Estimated by a model fitted to DFT

At the ML-predicted HSE06 level, Nb on the Hf sublattice paired with the Mn_Hf substitutional defect at nearest-neighbour distance in monoclinic HfO2 [P21/c] (remark: shallow levels aren't counted) shows a distance of the -3/-4 level below the conduction band of 0.3 eV. According to surrogate HSE06, C on Si's site next to Se on N's site in β-Si3N4 has a pair binding energy at total charge 0 of 2.64 eV. According to ML-predicted r2SCAN, Mn on the N site paired with a N vacancy in TiN (rock-salt) has a migration enthalpy of 3.66 eV. At the surrogate HSE06 level, a complex of one Mn atom in an interstitial position and a vacancy on the N sublattice at nearest-neighbour separation in BN [F-43m] (remark: shallow levels aren't counted) shows a 0/-1 charge-state transition energy above the VBM of 5.08 eV. According to ML-estimated r2SCAN, Si interstitial in the 0 charge state in LaAlO3 [R-3c] (rhombohedral) has an energy barrier for diffusion (excluding formation) of 1.34 eV. According to estimated r2SCAN, Mn(Si) diffusing via V(Si), q = +1 in Si (diamond-cubic) has a migration barrier of 1.46 eV. At the estimated HSE06 level, Al on Si's site next to interstitial K in 4H-SiC shows a pair binding energy for a Fermi level at mid-gap of 0.66 eV. According to ML-estimated HSE06, substitutional N on the Sb sublattice next to a Ga vacancy in zinc-blende GaSb [F-43m] has a E_B (neutral) of 0.36 eV. At the ML-predicted HSE06 level, the F_O-Sr_Ge complex in tetragonal GeO2 shows an energy lowering upon pairing, F_O(+1) + Sr_Ge(0) → F_O–Sr_Ge(+1) of 1.06 eV. According to ML-predicted HSE06, a vacancy of Ga next to interstitial C in wurtzite GaN [P63mc] has a complex binding energy, v_Ga(-2) + C_i(+1) → v_Ga–C_i(-1) of 5.12 eV. At the ML-predicted r2SCAN level, Au migration by the interstitial mechanism in YOF [R-3m] (rhombohedral, charge +2) shows a hopping barrier for long-range diffusion of 1.55 eV. According to ML-predicted r2SCAN, migration of interstitial hydrogen in ZnTe [F-43m] (zinc-blende, charge -1) has a hopping barrier for long-range diffusion of 0.88 eV. According to ML-HSE06, C replacing an O atom next to a H interstitial in rutile SnO2 [P42/mnm] (remark: shallow levels aren't counted) has a ε(+3/0) − E_V of 2.09 eV. According to surrogate HSE06, a Cl interstitial next to an extra, interstitial Cu atom in Si2N2O [Cmc21] (remark: shallow levels aren't counted) has a location of ε(+1/0) above the valence band edge of 1.98 eV. At the ML-HSE06 level, C on O's site next to Na on Zr's site in monoclinic ZrO2 shows a binding energy associated with C_O(+3) + Na_Zr(-3) → C_O–Na_Zr(0) of 2.82 eV. According to ML-predicted HSE06, Zr substituting for Sn beside N substituting for O in α-SnO [P4/nmm] (remark: shallow levels aren't counted) has a ε(0/-1) referenced to the valence band edge of 0.25 eV.